Machine-learning estimates, not calculations

surrogate r2SCAN+rVV10 run on P63mc CdS(10-10) on P4/nmm PrOCl(001) finished: work of separation (WoS) = 0.36 J/m²
surrogate r2SCAN+rVV10 run on P3121 AlPO4(10-10) on P42/n Ag4SiO4(110) finished: work of separation (WoS) = 1.28 J/m²
surrogate r2SCAN+rVV10 run on Zr₅Al₃C(101̄0) [P6₃/mcm]/YGe(001) [Cmcm] interface finished: work of separation (WoS) = 2.08 J/m²
surrogate r2SCAN+rVV10 run on NdCd(111) [Pm3̄m]/HfRu(100) [Pm3̄m] interface finished: work of separation (WoS) = 3.51 J/m²
surrogate r2SCAN+rVV10 run on BaCO₃(001) [Pnma]/CaO₂H₂(0001) [P3̄m1] interface finished: work of separation (WoS) = 0.6 J/m²
surrogate r2SCAN+rVV10 run on Ti₂InN(0001) [P6₃/mmc]/Ni₂B(101) [I4/mcm] interface finished: work of separation (WoS) = 5.18 J/m²
surrogate r2SCAN+rVV10 run on Co₂MnSi(111) [Fm3̄m]/ZrMo₂O₈(201̄) [C2/c] interface (remark: this method failed a lab check: work of separation) finished: work of separation (WoS) = 1.91 J/m²
surrogate r2SCAN+rVV10 run on Al(001) coating on β-silicon nitride-structured Si₃N₄(101̄0) (remark: this method failed its lab check) finished: interfacial cleavage energy = 2.36 J/m²
surrogate r2SCAN+rVV10 run on CdAs₂(100) [I4₁22]/LaLuO₃(001) [Pnma] interface finished: work of separation (WoS) = 0.68 J/m²
surrogate r2SCAN+rVV10 run on Ag(100) [Fm3̄m]/Cu₂ZnGeS₄(001) [I4̄2m] interface (remark: this method failed a lab check: work of separation) finished: work of separation (WoS) = 0.91 J/m²
surrogate r2SCAN+rVV10 run on Im-3m Fe(110) on P6/mmm TaB2(10-12) finished: work of separation (WoS) = 4 J/m²
surrogate r2SCAN+rVV10 run on InTe(111) [Fm3̄m]/PdTe(101̄0) [P6₃/mmc] interface finished: work of separation (WoS) = 0.88 J/m²
surrogate r2SCAN+rVV10 run on WSi₂(101) [I4/mmm]/SrMg₂As₂(0001) [P3̄m1] interface (remark: this method failed a lab check: work of separation) finished: work of separation (WoS) = 1.17 J/m²
surrogate r2SCAN+rVV10 run on YIr₂(111) [Fd3̄m]/PrMg(100) [Pm3̄m] interface finished: work of separation (WoS) = 3.33 J/m²
surrogate r2SCAN+rVV10 run on NiMnSb(100) [F4̄3m]/LaRh(010) [Cmcm] interface finished: work of separation (WoS) = 2.82 J/m²
surrogate r2SCAN+rVV10 run on I4/mmm Y2BiO2(001) on R-3m MgAl2Se4(0001) (remark: this method failed a lab check: work of separation) finished: work of separation (WoS) = 0.89 J/m²
surrogate r2SCAN+rVV10 run on GaSb(100) [F4̄3m]/Rb₂CaH₄(001) [I4/mmm] interface finished: work of separation (WoS) = 0.52 J/m²
surrogate r2SCAN+rVV10 run on CoGa(110) [Pm3̄m]/BaBiO₃(111) [C2/m] interface (remark: this method failed a lab check: work of separation) finished: work of separation (WoS) = 1.95 J/m²
surrogate r2SCAN+rVV10 run on Rh(111) [Fm3̄m]/Er₂O₂Se(0001) [P3̄m1] interface (remark: this method failed a lab check: work of separation) finished: work of separation (WoS) = 1.65 J/m²
surrogate r2SCAN+rVV10 run on Ta₂Se(001) [P4/nmm]/AgGaSe₂(110) [I4̄2d] interface (remark: this method failed a lab check: work of separation) finished: work of separation (WoS) = 0.35 J/m²
surrogate r2SCAN+rVV10 run on LuMg(100) [Pm3̄m]/Zr₅Te₄(100) [I4/m] interface finished: work of separation (WoS) = 1.31 J/m²
surrogate r2SCAN+rVV10 run on Fm-3m YH2(111) on Pmc21 AlInN2(010) [wurtzite (10-10)] (remark: this method failed a lab check: work of separation) finished: work of separation (WoS) = 1.91 J/m²
surrogate r2SCAN+rVV10 run on Fm-3m Cu(100) on Fm-3m Pb(100) finished: work of separation (WoS) = 1.96 J/m²
surrogate r2SCAN+rVV10 run on ZrN(100) [Fm3̄m]/IrSi(101) [Pnma] interface finished: work of separation (WoS) = 2.53 J/m²
surrogate r2SCAN+rVV10 run on PtSe₂(0001) [P3̄m1]/Co₂FeSi(110) [Fm3̄m] interface finished: work of separation (WoS) = 1.44 J/m²
surrogate r2SCAN+rVV10 run on Pb(111) coating on TiC(110) (remark: this method has passed no lab check, and failed one on pairs that react) finished: interfacial cleavage energy = 2.02 J/m²
surrogate r2SCAN+rVV10 run on HfSi₂(010) [Cmcm]/ScS(100) [Fm3̄m] interface finished: work of separation (WoS) = 2.93 J/m²
surrogate r2SCAN+rVV10 run on HoHg(100) [Pm3̄m]/InTe(111) [Fm3̄m] interface finished: work of separation (WoS) = 2.5 J/m²
surrogate r2SCAN+rVV10 run on YZn(100) [Pm3̄m]/W(100) [Im3̄m] interface finished: work of separation (WoS) = 4.04 J/m²
surrogate r2SCAN+rVV10 run on Dy₂O₂Te(101) [I4/mmm]/ZnS(101̄0) [P6₃mc] interface finished: work of separation (WoS) = 0.91 J/m²
surrogate r2SCAN+rVV10 run on Ca(111) [Fm3̄m]/HfTe₅(010) [Cmcm] interface finished: work of separation (WoS) = 1.89 J/m²
surrogate r2SCAN+rVV10 run on Cu₂HgGeS₄(110) [I4̄2m]/AgAlS₂(110) [I4̄2d] interface finished: work of separation (WoS) = 0.96 J/m²